Estimates, from a fitted model

# ML-estimated lattice thermal conductivity [W/m·K]
Fe2.5Mn0.5P 5.7
Cs3Ge4Au0.99Ag0.01 0.441
ZnS0.56Se0.44 14.8
YAs2Ru 4.25
AgPrS2 1.11
Sn0.35S0.1Pb0.9Se0.65 0.60
Ce0.91Fe4As8.9775Sb2.9925 2.88
Ba5Ga2Sb6 0.78
Gd2Si5F14 1.82
Pd2PtTe4 3.97
Cu7Cd4P 1.17
Pr0.8544Sm0.0356Fe4Sb12.02 1.23
BiLiSe2 0.89
La0.267Sr0.623Fe4Sb12.02 1.47
Fe5B2As 8.8
Ba3GeS6 0.69